Machine-learning estimates, not calculations

When the N_i defect immediately neighbouring a single Re atom replacing Hf in monoclinic HfO2 is calculated with ML-HSE06, the complex binding energy for total charge -4 is -0.04 eV.

When Cu on Ga's site next to interstitial vanadium (V, which isn't a vacancy) in wurtzite GaN in P63mc is calculated with ML-predicted HSE06, the binding energy (positive if they attract) (Fermi level at the conduction band's bottom) is 1.79 eV.

We ran surrogate HSE06 on a nearest-neighbor pair of a Na_i interstitial and a Te atom occupying a Si site in 4H-SiC in P63mc and found that its binding energy (positive if they attract) (Te_Si(+1) + Na_i(+1) → Te_Si–Na_i(+2)) is -0.22 eV.

We ran estimated HSE06 on the P_Si-Fe_i pair in diamond cubic Si and found that its binding energy associated with P_Si(+1) + Fe_i(0) + e⁻ → P_Si–Fe_i(0) is 0.01 eV.

We ran ML-estimated HSE06 on beryllium replacing a gallium atom paired with molybdenum at a gallium site in β-Ga2O3 and found that its energy lowering upon pairing, Be_Ga(-1) + Mo_Ga(+1) → Be_Ga–Mo_Ga(0) is 0.55 eV.

When the F_As-Co_i complex in zinc-blende GaAs is calculated with ML-predicted HSE06, the binding energy of the pair in charge state +3 is -0.38 eV.

When Mn on In's site next to W on In's site in crystalline InGaZnO4, with Ga and Zn ordered in rows is calculated with ML-estimated HSE06, the binding energy at E_F = the conduction band's bottom is 0.11 eV.